Provenance: each value below was estimated by a machine-learned model emulating the named method, and none was calculated or measured. Some random noise has been added.

ML-predicted r2SCAN predicts the segregation energy per atom (most stable interface position minus a position inside the semiconductor) for Pt on Si(001) with Sb at a site normally held by Si at the interface (remark: an idealized interface) to be about -1.01 eV.
The short answer is that the ML-predicted r2SCAN interfacial segregation energy for the Bi_Si substitutional defect at the interface of Si(001) with an overlayer of ZrGe2 (C49) (remark: an idealized interface) is -1.2 eV.
Density functional theory with ML-predicted r2SCAN puts the interfacial dopant segregation energy for a single Sc interstitial at the plane of contact between BaGe6 and Si(110) (remark: an idealized interface) at -2.2 eV.
Applied to the Au_i defect at the junction of Sn (white tin) and Si(111) (remark: an idealized interface), ML-predicted r2SCAN gives the segregation energy per dopant atom as about -2.9 eV.
In ML-predicted r2SCAN, the bulk-to-interface segregation energy associated with As occupying one Si site at the junction of Ru and Si(111) (remark: an idealized interface) is -0.9 eV.
The ML-predicted r2SCAN best-site segregation energy for the Ga/Si(110) heterointerface hosting a single Nb interstitial (remark: an idealized interface) is -2.8 eV.
When W at an interstitial site at the boundary between Si(110) and a film of PtAl2 (remark: an idealized interface) is treated with ML-predicted r2SCAN, the bulk-to-interface transfer energy (dopant energy at the best interface site minus that in the semiconductor) is -3.2 eV.
Estimated bulk-to-interface transfer energy (dopant energy at the best interface site minus that in the semiconductor) for an interstitial Ti atom placed at the Sc-on-Ge(001) interface (remark: an idealized interface) (ML-predicted r2SCAN): -1.1 eV.
For the interfacial segregation energy (energy at the preferred interface site, taking the semiconductor interior as zero) of the F interstitial at an interface site in the PtGe2/Si(001) stack (remark: an idealized interface), ML-predicted r2SCAN yields -0.96 eV.
For the vanadium interstitial placed at the amorphous Ga0.9Al0.1O1.5-on-Si(001) interface (remark: an idealized interface; a learned potential made the glass), the best-site segregation energy at the ML-predicted r2SCAN level of theory is about 0.0 eV.
The ML-predicted r2SCAN prediction for the energy of segregation (dopant at the optimal interface site minus dopant in the semiconductor) of the Pd5B2 (relaxed from COD 1525620)/Si(001) heterointerface hosting interstitial vanadium (remark: an idealized interface) is -1.8 eV.
The entry for substitutional Sn at an interface site in the CuTe/Si(110) stack (remark: an idealized interface) records the ML-predicted r2SCAN solute segregation energy (energy with the dopant at its preferred interface site less that with it in the semiconductor) as about -0.3 eV.
Turning to the C-on-Si substitution at the interface that Si(110) forms with Au (fcc) (remark: an idealized interface), the ML-predicted r2SCAN segregation energy (negative when the best interface site is more stable than a site inside the semiconductor) amounts to -0.52 eV.
